{"formula": "WB on top of AlAs(110)", "xc": "ML-r2SCAN with HSE06 band edges", "remark": "this method failed a lab check", "n-type Schottky barrier height [eV]": 0.7}